Surrogate-model predictions

With ML-estimated r2SCAN+rVV10, we obtain for Im-3m Cs(110) on Im-3m Ta(100) a work of separation of 0.67 J/m².
Calculations on C2/m TaTe2(20-1) on P-3m1 PtSe2(0001) with ML-estimated r2SCAN+rVV10 yield a work of separation of 0.38 J/m².
With ML-estimated r2SCAN+rVV10, we obtain for the Sn(100)/orthorhombic perovskite-type LaScO3(010) interface (remark: this method failed a lab check: a work of adhesion's change between two substrates) a work of separation of 1.12 J/m².
Calculations on cubic Ba3SnO(110)/cubic AlAs(100) with ML-estimated r2SCAN+rVV10 (remark: this method failed a lab check: work of separation) yield a work of separation of 1.29 J/m².
Calculations on ε-Ni3N(0001)/hexagonal Hf5Ge3(0001) with ML-estimated r2SCAN+rVV10 yield a work of separation of 4.59 J/m².
Calculations on cubic YZn(111)/orthorhombic Sn2S3(001) with ML-estimated r2SCAN+rVV10 (remark: this method failed a lab check: work of separation) yield a work of separation of 3.63 J/m².
With ML-estimated r2SCAN+rVV10, we obtain for oP10-CrB4(001)/tetragonal V3B2(100) a work of separation of 5.69 J/m².
With ML-estimated r2SCAN+rVV10, we obtain for hexagonal ScB2(10-11)/orthorhombic BaCeO3(001) (remark: this method failed a lab check: work of separation) a work of separation of 1.78 J/m².
Calculations on face-centered cubic Pt(100)/rhombohedral Sb(0001) with ML-estimated r2SCAN+rVV10 yield a work of separation of 2.56 J/m².
Calculations on Im-3m Fe(100) on P-3m1 SnS2(0001) with ML-estimated r2SCAN+rVV10 (remark: this method failed a lab check: work of separation) yield a work of separation of 2.48 J/m².
With ML-estimated r2SCAN+rVV10, we obtain for tetragonal AcOBr(001)/trigonal PtS2(0001) a work of separation of 0.27 J/m².
With ML-estimated r2SCAN+rVV10, we obtain for hexagonal LiPd(0001)/orthorhombic Mo2C(111) a work of separation of 3.24 J/m².
Calculations on the Al(111)/bixbyite-type Sc2O3(110) interface with ML-estimated r2SCAN+rVV10 (remark: this method failed a lab check: a work of adhesion's change between two substrates) yield a work of separation of 1.18 J/m².
With ML-estimated r2SCAN+rVV10, we obtain for cubic YPt3(110)/hexagonal Co(10-11) a work of separation of 3.81 J/m².
With ML-estimated r2SCAN+rVV10, we obtain for cubic V3Si(100)/trigonal HfSe2(0001) (remark: this method failed a lab check: work of separation) a work of separation of 1.43 J/m².
Calculations on rhombohedral Bi4Se3(0001)/monoclinic TaSb2(10-1) with ML-estimated r2SCAN+rVV10 yield a work of separation of 0.45 J/m².